Surrogate-model predictions

Within ML-predicted HSE06, the N-F pair (N_Ge–Fᵢ) in diamond-cubic Ge is found to have a binding energy for N_Ge (q = +1) + Fᵢ (q = -1) → (N_Ge-Fᵢ) (q = 0) (> 0 is attractive) of 1.13 eV.
Within ML-HSE06, the C-Ga pair (C_Al–Ga_Al) in rhombohedral AlLaO₃ in R3̄c (remark: shallow levels aren't counted) is found to have a (2+/3+) charge transition level above the VBM of 0.26 eV.
Within ML-estimated HSE06, the Si-Sn pair (Si_Ti–Sn_Ti) in rutile (TiO₂) (remark: shallow levels aren't counted) is found to have a (0/1+) charge transition level below the CBM of 3.04 eV.
Within surrogate HSE06, the Ca-Mo pair (Ca_Sc–Mo_Sc) in cubic Sc₂O₃ (remark: shallow levels aren't counted) is found to have a (1-/0) charge transition level above the VBM of 4.52 eV.
Co interstitial migration in fluorite-type CaF₂ (neutral) was studied in ML-HSE06, where its migration barrier equals 1.09 eV.
The K-Ti pair (K_Al–Ti_Al) in theta-Al₂O₃ was studied in ML-estimated HSE06, where its binding energy for Fermi energy at mid-gap (> 0 is attractive) equals 1.46 eV.
The La-Re pair (La_Ga–Re_Ga) in zincblende GaSb was studied in ML-HSE06, where its binding energy for neutral defects (> 0 is attractive) equals 0.18 eV.
Within ML-predicted HSE06, the N-Te pair (N_O–Te_O) in monoclinic HfO₂ in P2₁/c is found to have a binding energy for N_O (q = -1) + Te_O (q = 0) → (N_O-Te_O) (q = -1) (> 0 is attractive) of 0.28 eV.